# Properties predicted by machine learning for materials that may not exist (not calculations)

| Compound | Symmetry | Case | Functional | Remark | Result |
|---|---|---|---|---|---|
| SrTi2SiGe2F18 | P-1 | - | ML-r²SCAN | - | electronic permittivity by r2SCAN 2.41 |
| In0.6875Ga0.3125As/In0.75Al0.25As on In0.375Al0.625As(110) | - | - | ML-HSE06 + SOC | this method failed a lab check | hole barrier from the first layer into the second 0.10 eV |
| VCr3Al2N2 (vanadium chromium aluminum nitride) | P3m1 | - | ML-r²SCAN | - | plasma frequency 1.90 eV |
| MgSnSiO5 | C2/c | (100) facet, from the bulk band edges | ML-r²SCAN | - | ionization energy 7.45 eV |
| UFeSi (uranium iron silicide) | Pnma | - | ML-PBEsol | - | phonon-limited resistivity at 300 K 117 μΩ cm |
| BaY2Mg2C3 (barium yttrium magnesium carbide) | I4/mmm | (103) facet | ML-r2SCAN+rVV10 | - | surface energy 0.89 J/m2 |
| amorphous Ta0.9Ge0.1O2.45 on Si | - | - | ML-r2SCAN with hybrid band edges | a learned potential made the glass; this method failed a lab check | electron barrier 0.68 eV |
| Cu2BeSiTe4 | I-4 | - | ML-r2SCAN, quasi-harmonic to first order | - | mean linear thermal expansion at 300 K by r2SCAN 9.4 10⁻⁶/K |
| Na2HgO2 (sodium mercury oxide) | R-3m | (20-25) facet | ML-r²SCAN | - | ionization energy 4.38 eV |
| Y17Zr6WO36 (yttrium zirconium tungsten oxide) | P1 | (110) facet | an ML model of the study of adsorption in HSE06 (starting from r2SCAN's structures) | - | adsorption energy of NH3 by HSE06 -1.20 eV |
| Ta5V2 intermetallic | R-3m | (10-17) facet | an ML model of the study of adsorption in HSE06 (starting from r2SCAN's structures) | - | adsorption energy of O by HSE06 -2.85 eV |
| Li2O (111)/P (010) junction | - | - | ML-r2SCAN+rVV10 with HSE06 band edges | - | valence offset (film less substrate) -1.07 eV |
| BaNi2Zn2 | I4/mmm | - | ML-r²SCAN | - | phonon-limited resistivity at 300 K 26.3 μΩ cm |
| Rb2CeO3 (rubidium cerium oxide) | C2/m | T = 300 K | ML-r²SCAN | - | isotopically pure lattice thermal conductivity 2.50 W/(m K) |
| W(NH3)O3 | P1 | - | ML-r2SCAN+rVV10 | - | hole mass 3.21 m_e |
| KSrMnBr5 | R-3m | - | ML-HSE06 | - | predicted band gap 4.95 eV |
| Sc7Se6S | R-3 | (3-1-21) facet | ML-PBEsol | - | work function 3.10 eV |
| CaPbF4 (calcium lead fluoride) | P4/mmm | (101) facet | ML-r²SCAN | - | ionization energy 6.94 eV |
| chalcopyrite Ga0.5Al0.5P | - | Al antisite on the Ga site (Al_Ga), growth conditions giving the lowest defect formation energy | ML-r2SCAN+rVV10 with HSE06 band edges | further charges may be stable | formation energy with Fermi level in mid gap 0.02 eV |
| TaY on amorphous Al2O3 | - | - | ML-r²SCAN | a learned potential made the glass | unrelaxed work of separation 3.49 J/m² |
| CuAu (101) in contact with orthorhombic perovskite-type LaScO3 (001) | - | - | ML-r2SCAN+rVV10 with HSE06 band edges | - | electron barrier 2.85 eV |
| La0.5Bi0.5Al0.25Sc0.75O3/NaTaxSb1−xO3 (x = 0.25) heterojunction grown on LSAT(001) | - | - | an ML model of a dielectric-dependent hybrid + SOC | this method failed a lab check | hole barrier from the first layer into the second 1.72 eV |
| RbLiNpSe3 (rubidium lithium neptunium selenide) | Cmcm | Np antisite on the Li site (Np_Li) | ML-HSE06 | further charges may be stable | transition level above valence band (+1/0) 1.93 eV |
| Im-3m Cs(110) on F-43m AlAs(111)A, fit 2 | - | - | ML-r2SCAN+rVV10 with HSE06 band edges | this method failed a lab check | electron barrier 0.48 eV |